Surrogate-model predictions

ML-estimated HSE06 predicts that Si on F's site next to Ti on Ca's site in alpha-CaF2 has a binding energy (positive if they attract) (Si_F(+3) + Ti_Ca(+1) → Si_F–Ti_Ca(+4)) of 0.61 eV.
ML-HSE06 gives substitutional S on the As sublattice next to an extra, interstitial Cl atom in zinc-blende GaAs a binding energy at E_F = mid-gap of 0.67 eV.
ML-predicted HSE06 predicts that a complex of the Cr interstitial and the Y_Al substitutional defect at nearest-neighbour separation in α-Al2O3 has a binding energy (positive if they attract) (Y_Al(0) + Cr_i(-1) → Y_Al–Cr_i(-1)) of 0.69 eV.
ML-estimated HSE06 gives the Al_W-Ti_W pair in bulk 2H-WSe2 a Fermi-level-dependent binding energy at the conduction band's bottom of -1.77 eV.
estimated HSE06 gives substitutional Cu on the La site and one Ag atom in place of a host La atom side by side in hexagonal La2O3 an energy released by the reaction Ag_La(-2) + Cu_La(-2) → Ag_La–Cu_La(-4) of -0.13 eV.
estimated HSE06 predicts that Re on In's site next to Zr on In's site in c-In2O3 has a binding energy (positive if they attract) (Fermi level at the conduction band's bottom) of -0.14 eV.
ML-predicted HSE06 gives a complex of Cd at an In site and a Cu_i interstitial in ZB InP a binding energy (attraction positive) for Cd_In(-1) + Cu_i(+1) → Cd_In–Cu_i(0) of 0.48 eV.
ML-predicted hybrid DFT (HSE06) predicts that a substitutional phosphorus dopant next to a vanadium interstitial in diamond (carbon) has a binding energy E_b for P_C^• + vanadium_i^• -> (P_C-vanadium_i)^•• (positive means attraction) of -0.7 eV.
ML-estimated HSE06 predicts that I occupying one O site with a single Mg atom replacing Hf as its nearest neighbour in Hf0.5Zr0.5O2 in hafnia's polar orthorhombic form, with Hf and Zr in alternate (001) planes has a binding energy (attraction positive) for I_O(+3) + Mg_Hf(-2) → I_O–Mg_Hf(+1) of 2.58 eV.
ML-predicted HSE06 predicts that the first-neighbour pair formed by one P atom in place of a host Hf atom and the O vacancy in HfO2 [Pca21] has a neutral complex dissociation energy of 1.4 eV.
surrogate HSE06 predicts that a Ga_Si substitution next to interstitial H in α-quartz SiO2 has a reaction energy gain for Ga_Si(-1) + H_i(-1) → Ga_Si–H_i(-2) of -0.81 eV.
ML-HSE06 predicts that the Ag_Ti-Y_Ti pair in anatase TiO2 [I41/amd] has a complex binding energy for total charge 0 of 0.51 eV.
ML-HSE06 gives the Ga_W-Ti_W complex in bulk 2H-WS2 a binding energy of the -1 complex of 0.17 eV.
estimated HSE06 gives La on the Zn sublattice and one Li atom in an interstitial position side by side in wurtzite ZnO a complex binding energy with E_F at the conduction band's bottom of -0.37 eV.
ML-estimated HSE06 predicts that B at a Si site next to substitutional Sc on the Si sublattice in diamond cubic Si has a binding energy with pair and constituents neutral of 0.89 eV.
estimated HSE06 gives Au in place of one C atom next to a N_i interstitial in 4H-SiC [P63mc] a pair binding energy (Au_C(-1) + N_i(0) → Au_C–N_i(-1)) of 1.3 eV.